Q: What does ML-r2SCAN+rVV10 with HSE06 band edges give for magnesium titanate (10−14) (ilmenite structure) with a cobalt(0001) overlayer?
A: The n-type Schottky barrier is 1.20 eV.

Task: estimate the ML-r2SCAN with HSE06 band edges result for the hydrogen interstitial in Rb₃SbO₄ [I-42m] (defect formation energy minimized over growth conditions) (remark: further charges may be stable).
Answer: energy of defect formation with the Fermi level at the gap centre 0.31 eV

Task: estimate the ML-r2SCAN+rVV10 result for a-La–N–H (44 at.% La, 21 at.% N and 35 at.% H, ρ = 2.431 g/cm³) (remark: a learned potential made the glass).
Answer: formation energy -0.99 eV/atom

Task: estimate the ML-r2SCAN result for magnesium rhodium arsenide (Mg₂Rh₂As) [P4/mbm].
Answer: predicted band gap 0.00 eV

Task: estimate the ML-HSE06 result for the (010) surface plane of Cu₃Cd₂LuSO₆ [P-1] (from the bulk band edges).
Answer: E_vac − E_VBM 5.61 eV

Task: estimate the ML-r2SCAN+rVV10 result for a-Nb₀.₃₂Ge₀.₂₈Ta₀.₂₁Si₀.₁₉Ox (remark: a learned potential made the glass).
Answer: formation energy -2.60 eV/atom

Q: What does ML-r2SCAN+rVV10 give for Zn₆Ga₈Sn intermetallic [P4₂/mmc]?
A: The E_form is 0.10 eV/atom.

Q: What does ML-r2SCAN give for C15H12N4O4 [P-1] (at 300 K)?
A: The monoisotopic lattice thermal conductivity is 1.59 W/(m K).